Estimates, from a fitted model

Columns: ML-estimated Debye θ [K]; ML-estimated polycrystalline bulk modulus [gigapascals]; ML-estimated coefficient of linear thermal expansion [×10⁻⁶ K⁻¹]; ML-estimated Young's modulus [GPa]
RbPdBiF$_6$ | 210 37 20 40
Co$_2$Cu [I4/mcm, #140] | 410 160 15 180
LaNi$_2$Ge$_{0.25}$P$_{1.75}$ [I4/mmm, #139] | 410 120 15 180
EuIr$_3$ | 190 180 8.0 170
Sr2IrWS6 | 230 62 14 62
ZrNiGe | 440 160 10 220
Li2PtAs0.4In1.6 | 230 76 18 71
ScCoP2 | 540 130 11 220
Pt$_{0.98}$Mg$_{0.02}$ | 240 280 9 170
SrBi2 | 150 40 19 46
Nb$_2$MoSi | 450 220 7.1 310
La$_3$Sn$_2$ [P4/mbm, #127] | 190 49 13 67
Co$_{0.7}$Ni$_{0.3}$Ge | 390 150 13 200
SrPdP | 280 80 14 100
As3Ba6CrSb2Ti4 | 200 42 14 59
Cu$_2$Pd$_9$S | 270 160 13 140
Ca$_3$Zn$_2$Si$_3$H$_2$O$_{12}$ | 500 90 9 110
ZrCe$_2$ | 160 34 7.9 45
Ta$_3$Sb$_7$ | 300 110 9 180
Au$_{0.97}$Ru$_{0.03}$ | 160 170 15 78
LuNiGe [Pnma, #62] | 300 120 13 160
LuLaN | 260 80 9 110
Fe$_{0.99}$Co$_{0.01}$Ge$_2$ | 420 130 17 180
YbSiTe$_3$ | 160 31 13 39
Pd$_2$O$_6$ | 370 79 12 110
V$_{0.67}$Y$_{0.33}$ | 220 90 7.7 56
BiAl0.2Au1.8 | 130 90 17 53
Ti$_{0.62}$La$_{0.38}$ | 220 54 9 55
YTe$_2$B$_2$C | 270 48 9 80
PrRu4Si6 | 460 180 9 250
Ca3Si4Pd4 | 330 100 14 120
Si$_{1.76}$Co$_{0.24}$ | 580 120 9 170